Estimates, from a fitted model

Columns: ML-estimated formation enthalpy [eV/atom]; ML-estimated bulk modulus [GPa]; ML-estimated highest Raman-active frequency [cm-1]; ML-estimated Debye temperature [kelvins]; ML-estimated volume per atom [Å³/atom]
Sr14Bi19 is -0.83 35.7 139 150 35.8
K4Fe3Te9 (space group P21/c) is -0.55 17.6 249 150 33.3
Ni3YGe9 is -0.33 114 270 350 16.45
NAl15 is -0.12 81 443 460 16.38
NiAu2 is 0.03 174 200 220 14.87
Sb2As is -0.03 43.2 184 220 27.1
zirconium tetraiodide (ZrI4) is -1.01 11.1 234 110 41.2
Fe2Na8Se7 is -1.05 26.1 260 210 24.8